Estimated by a model fitted to DFT

We ran ML-estimated r2SCAN+rVV10 on Fm-3m K2Te(111) covered by R-3m PtCoO2(0001) (remark: this method failed a lab check: work of separation) and found that its work of interfacial separation is 1.8 J/m2.

When P2/c InNbO4(110) on Cmcm TlI(001) is calculated with ML-estimated r2SCAN+rVV10, the work of interfacial separation is 0.55 J/m2.

We ran ML-estimated r2SCAN+rVV10 on P4_2/nmc HfO2(100) covered by Fm-3m PtIn2(110) (remark: this method failed a lab check: work of separation) and found that its work of interfacial separation is 0.79 J/m2.

When P4/mbm Nb3B2(111) covered by Fm-3m Pb(100) is calculated with ML-estimated r2SCAN+rVV10, the work of interfacial separation is 2.34 J/m2.

When Fd-3m LuRh2(100) on Pm-3m HfIr3(100) is calculated with ML-estimated r2SCAN+rVV10, the work of interfacial separation is 4.49 J/m2.

We ran ML-estimated r2SCAN+rVV10 on P4/nmm ZrSiS(001) covered by P6_3/mmc Co(0001) and found that its work of interfacial separation is 1.76 J/m2.

When K(110) on NbN(110) (rock salt structure) is calculated with ML-estimated r2SCAN+rVV10 (remark: this method has passed no lab check, and failed one on pairs that react), the work of separation (WoS) is 1.21 J/m2.

When P4_2/m La2Pd2O5(110) covered by R-3m PdCoO2(0001) is calculated with ML-estimated r2SCAN+rVV10 (remark: this method failed a lab check: work of separation), the work of interfacial separation is 2.2 J/m2.

When Pbcn Rh2S3(001) covered by Pm-3m CsBr(110) is calculated with ML-estimated r2SCAN+rVV10, the work of interfacial separation is 0.57 J/m2.

We ran ML-estimated r2SCAN+rVV10 on Cmcm Pd3Te2(110) covered by P4_2/mnm MoO2(100) and found that its work of interfacial separation is 0.62 J/m2.

When Pm-3n V3Sb(110) covered by Fm-3m TaC(100) is calculated with ML-estimated r2SCAN+rVV10, the work of interfacial separation is 4.1 J/m2.

We ran ML-estimated r2SCAN+rVV10 on Fm-3m NbN(100) covered by I4/mmm MoSi2(110) and found that its work of interfacial separation is 2.6 J/m2.

When P-3m1 Li2CeP2(0001) covered by Pm-3m TbHg(110) is calculated with ML-estimated r2SCAN+rVV10 (remark: this method failed a lab check: work of separation), the work of interfacial separation is 1.25 J/m2.

When Cmcm SrSn(111) covered by P2_1/m Pt6Si5(001) is calculated with ML-estimated r2SCAN+rVV10, the work of interfacial separation is 2.05 J/m2.

We ran ML-estimated r2SCAN+rVV10 on Pm-3m TbHg(100) covered by Pm-3n W(111) and found that its work of interfacial separation is 4 J/m2.

When Cmcm Hf3AlN(001) covered by Cmcm NbB(010) is calculated with ML-estimated r2SCAN+rVV10, the work of interfacial separation is 4.34 J/m2.